{"compound": "BaPt2In2", "space_group": "#139", "method": "ML-r²SCAN+rVV10", "position of the reflectivity dip [nm]": 469}
{"compound": "Sr2MgCu2", "space_group": "#166", "method": "ML-r²SCAN+rVV10", "position of the reflectivity dip [nm]": 451}
{"compound": "NiCu5Zn6", "space_group": "Immm", "method": "ML-r2SCAN", "position of the reflectivity dip [nm]": 462}
{"compound": "LaAuGa", "space_group": "#62", "method": "ML-r2SCAN", "position of the reflectivity dip [nm]": 569}